glassy Mo–S–O (54 at.% Mo, 26 at.% S and 20 at.% O, mass density 1.998 g cm⁻³) by ML-r2SCAN+rVV10 (remark: a learned potential made the glass) -> modulus of elasticity in tension 116 GPa
amorphous Mg52In30Sn18 oxide by ML-r2SCAN+rVV10 (remark: a learned potential made the glass) -> modulus of elasticity in tension 123 GPa
melt-quenched amorphous Co–Nb–B (64 at.% Co, 8 at.% Nb and 28 at.% B) by ML-r²SCAN (remark: a learned potential made the glass; the modulus is about 15% above a fully relaxed glass's) -> modulus of elasticity in tension 204 GPa
amorphous Ta47Co32Pb21 oxide by ML-r2SCAN+rVV10 (remark: a learned potential made the glass) -> modulus of elasticity in tension 68 GPa
glassy SiBGeOx (Si:B:Ge = 42:35:23) by ML-r2SCAN+rVV10 (remark: a learned potential made the glass) -> modulus of elasticity in tension 44 GPa
glassy La–Sb–Se (55 at.% La, 22 at.% Sb and 23 at.% Se) by ML-r2SCAN+rVV10 (remark: a learned potential made the glass) -> modulus of elasticity in tension 48 GPa
glassy SiAlBOx (Si:Al:B = 51:40:9) by ML-r2SCAN+rVV10 (remark: a learned potential made the glass) -> modulus of elasticity in tension 78 GPa
amorphous Ge51Sr34Al15 oxide by ML-r2SCAN+rVV10 (remark: a learned potential made the glass) -> modulus of elasticity in tension 65 GPa
glassy Ge–As–Sb–Te (17 at.% Ge, 35 at.% As, 25 at.% Sb and 23 at.% Te) by ML-r2SCAN+rVV10 (remark: a learned potential made the glass) -> modulus of elasticity in tension 30 GPa
glassy ZnPOx (Zn:P = 64:36) by ML-r2SCAN+rVV10 (remark: a learned potential made the glass) -> modulus of elasticity in tension 70 GPa
glassy SnSiInWOx (Sn:Si:In:W = 33:29:23:15) by ML-r2SCAN+rVV10 (remark: a learned potential made the glass) -> modulus of elasticity in tension 82 GPa
glassy niobium tantalum oxide (Nb0.86Ta0.14O2.5) by ML-r2SCAN+rVV10 (remark: a learned potential made the glass) -> modulus of elasticity in tension 67 GPa